{"formula": "Er4Li6O32Ti7Tl6", "sg": "P2_1, No. 4", "xc": "ML-r2SCAN+SOC", "VB spin splitting [meV]": 0.4}
{"formula": "Tl2SrF4", "sg": "Pnma", "xc": "ML-r²SCAN", "isochoric specific heat capacity (298 K) [J/g·K]": 0.29}